Machine-learning estimates, not calculations

{"compound": "ZnSe", "space_group": "F-43m", "system": "vacancy-assisted Mn on Zn sites (with V_Zn) with charge -2, zinc-blende", "method": "ML-r2SCAN", "migration barrier [eV]": 1.37}
{"compound": "zinc-blende AlAs", "system": "interstitially diffusing Ru [0]", "method": "ML-HSE06", "rate-limiting migration barrier [eV]": 1.1}
{"compound": "rhombohedral LiTaO3", "system": "interstitially diffusing Fe with charge +3", "method": "estimated r2SCAN", "rate-limiting migration barrier [eV]": 1.77}
{"compound": "β-Ga2O3", "system": "Mg_Ga-Te_O pair", "method": "estimated HSE06", "binding energy (attraction positive) for Mg_Ga(-1) + Te_O(0) → Mg_Ga–Te_O(-1) [eV]": 0.05}
{"compound": "3C-SiC", "space_group": "F-43m", "system": "Al atom occupying a Si site next to an Al atom occupying a Si site", "method": "surrogate HSE06", "remark": "shallow levels aren't counted", "transition level above valence band (0/-1) [eV]": 0.28}
{"compound": "bixbyite In2O3", "space_group": "Ia-3", "system": "nearest-neighbour pair of one Be atom in place of a host In atom and Be on the In sublattice", "method": "ML-estimated HSE06", "binding energy (positive if they attract) (Fermi level at the host's own trapped hole's level) [eV]": 1.02}
{"compound": "rock-salt MgO", "system": "N on O's site next to interstitial Cu", "method": "ML-predicted HSE06", "fixed-charge binding energy (q = 0) [eV]": 1.23}
{"compound": "monoclinic HfO2", "system": "Pd atom at an interstitial site, q = +1", "method": "surrogate r2SCAN", "activation energy for migration [eV]": 2.84}
{"compound": "zinc-blende GaAs", "system": "interstitial Na atom and one Sn atom in place of a host Ga atom side by side", "method": "ML-HSE06", "remark": "shallow levels aren't counted", "+2/0 ionization level above the VBM [eV]": 1.21}
{"compound": "α-quartz SiO2", "system": "Cd on Si's site next to F on O's site", "method": "surrogate HSE06", "defect-pair binding energy for Cd_Si(-1) + F_O(+1) → Cd_Si–F_O(0) [eV]": 2.85}
{"compound": "InGaZnO4", "space_group": "P2/m", "system": "complex of Be substituting for Ga and Si in place of one Zn atom, an ordered alloy", "method": "ML-HSE06", "reaction energy gain for Be_Ga(-1) + Si_Zn(+2) → Be_Ga–Si_Zn(+1) [eV]": 0.82}
{"compound": "ZrO2", "system": "La(i) with charge +3, tetragonal", "method": "surrogate r2SCAN", "migration energy [eV]": 2.32}
{"compound": "wurtzite GaN", "system": "In occupying one Ga site adjacent to an interstitial C atom", "method": "estimated HSE06", "binding energy at E_F = the conduction band's bottom [eV]": 0.07}
{"compound": "c-Si", "system": "complex of N at a site normally held by Si and Ag at a site normally held by Si at nearest-neighbour separation", "method": "estimated HSE06", "defect-pair binding energy for Ag_Si(0) + N_Si(+1) → Ag_Si–N_Si(+1) [eV]": 1.61}
{"compound": "quartz-type GeO2", "system": "complex of Nb on the Ge site and Y on the Ge site", "method": "estimated HSE06", "equilibrium binding energy at mid-gap [eV]": 1.05}
{"compound": "HfZrO4", "space_group": "Pc", "system": "one Zn atom in place of a host Hf atom and interstitial N side by side, an ordered alloy", "method": "ML-HSE06", "charge-neutral pair binding energy [eV]": 4.04}
{"compound": "CdTe", "space_group": "F-43m", "system": "Sn migration by the vacancy mechanism, zinc-blende, on Cd's site, paired with a vacancy of Cd, charge 0", "method": "surrogate r2SCAN", "activation energy for migration [eV]": 1.48}
{"compound": "theta-Al2O3", "space_group": "C2/m", "system": "substitutional C on the Al sublattice paired with substitutional Y on the Al sublattice", "method": "ML-HSE06", "binding energy (positive if they attract) (C_Al(0) + Y_Al(0) → C_Al–Y_Al(0)) [eV]": 0.59}
{"compound": "wurtzite AlN", "space_group": "P63mc", "system": "nearest-neighbor pair of a nickel interstitial and interstitial chlorine", "method": "surrogate HSE06", "remark": "shallow levels aren't counted", "(0/-1) level measured from the valence band maximum [eV]": 3.44}
{"compound": "alpha-Ge", "system": "F at an interstitial site as a nearest neighbour of an interstitial Mn atom", "method": "surrogate HSE06", "binding energy (positive if they attract) (F_i(-1) + Mn_i(+2) → F_i–Mn_i(+1)) [eV]": 0.94}
{"compound": "CuAu-I ordered InGaAs2", "space_group": "P-4m2", "system": "nearest-neighbour configuration of the Be_Ga substitutional defect and a single Ba atom replacing Ga, an ordered alloy", "method": "surrogate HSE06", "pair binding energy at total charge -2 [eV]": 0.04}
{"compound": "β-Si3N4", "system": "H interstitial beside Ca replacing a Si atom", "method": "estimated HSE06", "remark": "shallow levels aren't counted", "position of the +1/0 level above the VBM [eV]": 0.65}
{"compound": "bixbyite Y2O3", "system": "Sr substituting for Y immediately neighbouring Ag at a site normally held by Y", "method": "ML-estimated HSE06", "remark": "shallow levels aren't counted", "transition level above valence band (-2/-3) [eV]": 2.17}
{"compound": "zinc-blende SiGe", "space_group": "F-43m", "system": "N at a Si site beside B in place of one Ge atom, an ordered alloy", "method": "ML-predicted HSE06", "remark": "shallow levels aren't counted", "0/-1 thermodynamic level (from VBM) [eV]": 0.67}